1. amorphous Fe0.7Hf0.3O1.65 on 4H-SiC: ML-r2SCAN with hybrid band edges (remark: a learned potential made the glass; this method failed a lab check) electron barrier from the semiconductor into the insulator 0.2 eV
2. amorphous TiMgO3 on GaN: ML-r2SCAN with hybrid band edges (remark: a learned potential made the glass; this method failed a lab check) electron barrier from the semiconductor into the insulator 1.0 eV
3. Al0.6Y0.4O0.91N0.39–single-layer MoS2 interface: ML-r2SCAN with hybrid band edges (remark: a learned potential made the glass; this method failed a lab check) electron barrier from the semiconductor into the insulator 2.6 eV
4. amorphous Zr0.7Zn0.3O1.24N0.31 on GaN: ML-r2SCAN with hybrid band edges (remark: a learned potential made the glass; this method failed a lab check) electron barrier from the semiconductor into the insulator 0.9 eV
5. Al0.7B0.3O0.6N0.6–4H-SiC interface: ML-r2SCAN with hybrid band edges (remark: a learned potential made the glass; this method failed a lab check) electron barrier from the semiconductor into the insulator 1.1 eV
6. amorphous Mg0.6Hf0.4Te1.4 on GaN: ML-r2SCAN with hybrid band edges (remark: a learned potential made the glass; this method failed a lab check) electron barrier from the semiconductor into the insulator 1.1 eV
7. Si0.9Nb0.1O2.05–single-layer WSe2 interface: ML-r2SCAN with hybrid band edges (remark: a learned potential made the glass; this method failed a lab check) electron barrier from the semiconductor into the insulator 1.4 eV
8. Ba0.8Ta0.2O1.11N0.12–Si interface: ML-r2SCAN with hybrid band edges (remark: a learned potential made the glass; this method failed a lab check) electron barrier from the semiconductor into the insulator 1.0 eV
9. N0.7Al0.3O2.2–4H-SiC interface: ML-r2SCAN with hybrid band edges (remark: a learned potential made the glass; this method failed a lab check) electron barrier from the semiconductor into the insulator 1.8 eV
10. amorphous Si0.6La0.4O1.8 on InAs: ML-r2SCAN with hybrid band edges (remark: a learned potential made the glass; this method failed a lab check) electron barrier from the semiconductor into the insulator 4.3 eV
11. amorphous NbTaO5 on AlGaAs2: ML-r2SCAN with hybrid band edges (remark: a learned potential made the glass; this method failed a lab check) electron barrier from the semiconductor into the insulator 0.0 eV
12. Y0.6Er0.4O1.5–GaN interface: ML-r2SCAN with hybrid band edges (remark: a learned potential made the glass; this method failed a lab check; 4f levels left out) electron barrier from the semiconductor into the insulator 1.3 eV
13. Al0.7Y0.3O0.91N0.39–single-layer WSe2 interface: ML-r2SCAN with hybrid band edges (remark: a learned potential made the glass; this method failed a lab check) electron barrier from the semiconductor into the insulator 1.8 eV
14. HfCaO3–Ge interface: ML-r2SCAN with hybrid band edges (remark: a learned potential made the glass; this method failed a lab check) electron barrier from the semiconductor into the insulator 2.8 eV
15. amorphous Tb0.6Nb0.4O1.9 on GaN: ML-r2SCAN with hybrid band edges (remark: a learned potential made the glass; this method failed a lab check; 4f levels left out) electron barrier from the semiconductor into the insulator 1.2 eV
16. Be0.9Er0.1O1.05–InAs interface: ML-r2SCAN with hybrid band edges (remark: a learned potential made the glass; this method failed a lab check; 4f levels left out) electron barrier from the semiconductor into the insulator 4.4 eV
17. Si0.7Zr0.3O1.45N0.36–InGaAs2 interface: ML-r2SCAN with hybrid band edges (remark: a learned potential made the glass; this method failed a lab check) electron barrier from the semiconductor into the insulator 3.3 eV
18. Pu0.9B0.1O1.19N0.51–GaN interface: ML-r2SCAN with hybrid band edges (remark: a learned potential made the glass; this method failed a lab check) electron barrier from the semiconductor into the insulator 0.8 eV
19. Sm0.8Ti0.2O1.6–GaN interface: ML-r2SCAN with hybrid band edges (remark: a learned potential made the glass; this method failed a lab check; 4f levels left out) electron barrier from the semiconductor into the insulator 1.4 eV
20. amorphous Sc0.8Ta0.2O1.7 on monolayer MoSe2: ML-r2SCAN with hybrid band edges (remark: a learned potential made the glass; this method failed a lab check) electron barrier from the semiconductor into the insulator 1.9 eV
21. Si0.7Ge0.3O2–single-layer MoS2 interface: ML-r2SCAN with hybrid band edges (remark: a learned potential made the glass; this method failed a lab check) electron barrier from the semiconductor into the insulator 2.3 eV
22. amorphous Al0.9Ho0.1O0.91N0.39 on Si: ML-r2SCAN with hybrid band edges (remark: a learned potential made the glass; this method failed a lab check; 4f levels left out) electron barrier from the semiconductor into the insulator 1.3 eV
23. Al0.5Sc0.5O0.33N0.78–4H-SiC interface: ML-r2SCAN with hybrid band edges (remark: a learned potential made the glass; this method failed a lab check) electron barrier from the semiconductor into the insulator 0.2 eV
24. La0.8B0.2O1.29N0.14–4H-SiC interface: ML-r2SCAN with hybrid band edges (remark: a learned potential made the glass; this method failed a lab check) electron barrier from the semiconductor into the insulator 0.4 eV